formula, space group, functional, remark, maximum zone-center phonon frequency (no LO-TO splitting) [cm⁻¹]
Ba2CdSb2 (barium cadmium antimonide), P21, ML-r2SCAN+rVV10, without LO-TO splitting, 149
RbNa2BO3, P-1, ML-r2SCANh, without LO-TO splitting, 1250
Cs2SiAu2S3O4, P21/c, ML-r2SCAN+rVV10, without LO-TO splitting, 1136
ZrSn2O6, P42/mnm, ML-DFT (r2SCAN), without LO-TO splitting, 771
Zn5TeSe4, P3m1, ML-r2SCAN+rVV10, without LO-TO splitting, 247
Li4CoSnO6 (lithium cobalt tin oxide), C2, ML-r2SCAN+U, without LO-TO splitting, 634
Mn3Nb2ZnTeO14, P42nm, ML-r2SCAN+U, without LO-TO splitting, 833
BaAg2SiS4, R3, ML-hybrid DFT (HSE06), without LO-TO splitting, 534